CaAgGa2Zn4 (space group R-3m) by ML-r2SCAN => unscreened plasma frequency 5.9 eV
amorphous Si43Ca33K24 oxide by ML-r2SCAN with HSE06's shift (remark: a learned potential made the glass; this method failed a lab check) => estimated optical gap E_opt from Tauc extrapolation 5.8 eV
Ba6ZnGe3Sb2Rh3 (space group No. 65) by ML-r2SCAN => ΔEf -0.8 eV per atom
ZnWN (space group P4/nmm) by ML-r2SCAN, from the Fermi surface => average plasma frequency ωp 5.5 eV
NiSeS2 (space group P21) by ML-r2SCAN => optical dielectric constant 12
Li2ZnS2 (space group No. 156) by ML-r2SCAN => low-frequency dielectric constant 11
Cr2NiB2 (space group Immm), B migration by the interstitial mechanism, path: the easiest by ML-r2SCAN on a learned potential's paths => Em 1.4 eV
amorphous Ge20Te48Sb32 by ML-r2SCAN (remark: a learned potential made the glass) => static k value 42